interface between PdGe and In2AsP(110) by ML-DFT (r2SCAN) → areal energy density of the interface 0.7 J m-2